# A fitted model's guesses for materials that may not exist (not calculations)

With ML-HSE06, we obtain for a Si_V center in vanadium pentoxide (Pnma) (remark: further charges may be stable) a transition level above valence band (0/-1) of 2.05 eV. Calculations on Mg on Lu's site in Lu5GaS9 (P-1) with ML-r2SCAN with HSE06 band edges (remark: further charges may be stable) yield a transition level above valence band (0/-1) of 0.45 eV. With ML-r2SCAN with HSE06 band edges, we obtain for a Mg_Al center in Mg2Al4Ge5O18 (Cccm) (remark: further charges may be stable) a transition level above valence band (0/-1) of 1.96 eV. Calculations on an As_Se center in Mg6SeS5 (C2/m) with ML-r2SCAN with HSE06 band edges (remark: further charges may be stable) yield a transition level above valence band (0/-1) of 1.18 eV. With ML-r2SCAN+rVV10 with HSE06 band edges, we obtain for a Hg_S center in BeCd2Hg3S6 (Pmn21) (remark: further charges may be stable) a transition level above valence band (0/-1) of 1.75 eV. Calculations on N on Te's site in MgZnTe2 (P-4m2) with ML-HSE06 (remark: further charges may be stable) yield a transition level above valence band (0/-1) of 0.16 eV. Calculations on a Vac_Te center in YCoTe (F-43m) with ML-HSE06 (remark: further charges may be stable) yield a transition level above valence band (0/-1) of 0.85 eV. Calculations on a Vac_Sn center in CaMgSn2O6 (C2/c) with ML-HSE06 (remark: further charges may be stable) yield a transition level above valence band (0/-1) of 2.30 eV.